These calculated values have been blurred a little, so none is exact.

At the approximate r2SCAN+rVV10 with HSE06 band edges level, the conduction-band offset (ZrSeS minus WSTe) for ZrSeS on WSTe (remark: unreliable, as it has next to no gap) is -1.64 eV.
The energy of segregation to the interface from within Si<sub>0.5</sub>Ge<sub>0.5</sub> for Na as an interstitial at the interface of Si0.5Ge0.5 on Si(110) (1.19×10¹⁴ per cm²) (remark: the alloy is an ordered stand-in), according to approximate HSE06, is 0.0 eV.
For a system consisting of InGaSb<sub>2</sub> with a Hf<sub>0.8</sub>Sc<sub>0.2</sub>O<sub>1.9</sub> overlayer (remark: a learned potential made the glass; this method failed its lab check), the approximate r2SCAN with hybrid band edges valence band offset (barrier for holes) is about 2.9 eV.
With the approximate HSE06 functional, the (-/+) level relative to the valence band maximum for Ca<sub>Zr</sub>–F<sub>O</sub> in baddeleyite (ZrO<sub>2</sub>) (remark: the host may rearrange around Ca_Zr–F_O(+1)) works out to 1.94 eV.
Using approximate r²SCAN, we find that the lowest energy found relative to the nearest-neighbour configuration for defects 3.56 Å apart in charge state -1 for B<sub>C</sub>–Sn<sub>C</sub> in cubic diamond (C) is -1.3 eV.
